Note: every value here is a machine-learned estimate of the named method's result; none was calculated or measured. Some random noise has been added.

Entry for a Be vacancy paired with a Re-on-Be substitution in bromellite (BeO): estimated HSE06 complex binding energy (neutral pair from neutral constituents, energy cost of separating the pair) = about 8.4 eV.
The estimated HSE06 stepwise interstitial binding energy for Si (elemental silicon) containing the O interstitial attached to a dopant-vacancy complex of composition Se2V (remark: all defects neutral) is about 2.7 eV.
Turning to Se on the Si sublattice at the BaGe6/Si(001) interface (remark: an idealized interface), the estimated r²SCAN segregation energy per dopant atom amounts to -3.0 eV.
This section concerns a vacant site bordered by four Bi in substitutional positions in silicon with the Ni interstitial attached, whose trap binding energy (last interstitial only, all species neutral, positive if trapped) in estimated HSE06 is 0.8 eV.
Within the estimated HSE06 approximation, the pairing energy (positive if bound) for neutral defects for Se on Si's site next to interstitial H in diamond cubic Si (Fd-3m) takes the value 1.30 eV.
At the estimated r²SCAN level, the interfacial work of separation (both surfaces relaxed, impurity retained by the one that binds it more strongly) for Ag(001) bonded to MoB2(10-14) with B at 1.11 monolayer coverage in between (remark: not checked against measurements) is about 1.46 J/m^2.
Applied to the complex formed by substitutional Pd and substitutional Al (Pd<sub>Ge</sub>–Al<sub>Ge</sub>) in Ge, estimated HSE06 gives the binding energy (positive if they attract) (between neutral defects) as 0.48 eV.
Using estimated HSE06, we find that the complex binding energy for neutral pair from neutral constituents (isolated defects minus complex) for a Sn substitutional on Ge adjacent to Na at an interstitial site in zinc-blende SiGe (F-43m, an ordered alloy) is about 0.19 eV.
